The numbers that follow are not calculations or measurements: all are machine-learned estimates of what the specified method would give. Some random noise has been added.

[ML-r²SCAN] The interfacial segregation energy (energy at the preferred interface site, taking the semiconductor interior as zero) for one hafnium atom in an interstitial position at the Ge (110) face beneath a layer of Er3Si5 (remark: an idealized interface) is about -2.4 eV.
Within the ML-r²SCAN approximation, the dopant segregation energy (positive if the dopant prefers the semiconductor interior to every interface site) for indium at a site normally held by Si placed at the Pt2Ga3-on-Si (111) interface (remark: an idealized interface) takes the value about -1.6 eV.
The value we adopt for the ML-HSE complex binding energy (positive means attraction) for neutral defects of Sn on Si's site next to interstitial Zr in diamond cubic Si (Fd-3m) is about 0.4 eV.
The entry for the F_C-H_C complex in cubic diamond (C) records the ML-HSE binding energy of the complex (neutral pair from neutral constituents, isolated defects minus complex) as 7.29 eV.
